Surrogate-model predictions

[ML-predicted r²SCAN+rVV10] Rb2HgO2 (101) (I4/mmm)/Ca2PI (0001) (R-3m) stack: interface separation energy = 0.17 J/m^2
[ML-predicted r²SCAN+rVV10] TaNi3 (010) (Pmmn)/CrSb (10-10) (P63/mmc) stack: interface separation energy = 3.5 J/m^2
[ML-predicted r²SCAN+rVV10] NiSi (001) (Pnma)/Al2TiO5 (010) (Cmcm) stack (remark: this method failed a lab check: work of separation): interface separation energy = 1.12 J/m^2
[ML-predicted r²SCAN+rVV10] Ti2C (111) (Fd-3m)/Na (111) (Im-3m) stack: interface separation energy = 1.4 J/m^2
[ML-predicted r²SCAN+rVV10] Ni (110) (Fm-3m)/GeO2 (100) (P42/mnm) stack (remark: this method failed a lab check: work of separation): interface separation energy = 1.39 J/m^2
[ML-predicted r²SCAN+rVV10] TiSb2 (110) (I4/mcm)/Cu2GeTe3 (121) (Imm2) stack: interface separation energy = 1.07 J/m^2
[ML-predicted r²SCAN+rVV10] Fm-3m LiI(100) on Fm-3m CrN(100): interface separation energy = 0.48 J/m^2
[ML-predicted r²SCAN+rVV10] Ti3AlN (110) (Pm-3m)/HfC (100) (Fm-3m) stack: interface separation energy = 3.48 J/m^2
[ML-predicted r²SCAN+rVV10] P-6m2 NbN(10-11) on Pnma PrScO3(100) (remark: this method failed a lab check: work of separation): interface separation energy = 2.58 J/m^2
[ML-predicted r²SCAN+rVV10] Ta2C (10-10) (P-3m1)/TaN (11-20) (P-62m) stack: interface separation energy = 4.49 J/m^2
[ML-predicted r²SCAN+rVV10] Im-3m Ta(110) on I4/mmm Bi2O2Te(103) (remark: this method failed a lab check: work of separation): interface separation energy = 3.1 J/m^2
[ML-predicted r²SCAN+rVV10] Pm-3m TbZn(110) on P63/mmc Na3As(0001) (remark: this method failed a lab check: work of separation): interface separation energy = 0.84 J/m^2
[ML-predicted r²SCAN+rVV10] LaGa2 (10-11) (P6/mmm)/V3B2 (201) (P4/mbm) stack: interface separation energy = 2.74 J/m^2
[ML-predicted r²SCAN+rVV10] LiGa (111) (Fd-3m)/LaMg3 (110) (Fm-3m) stack: interface separation energy = 1.24 J/m^2
[ML-predicted r²SCAN+rVV10] In (110) (I4/mmm)/Ba3SnO (111) (Pm-3m) stack: interface separation energy = 1.41 J/m^2
[ML-predicted r²SCAN+rVV10] Cd (10-10) (P63/mmc)/InSe (0001) (R3m) stack (remark: this method failed a lab check: work of separation): interface separation energy = 0.33 J/m^2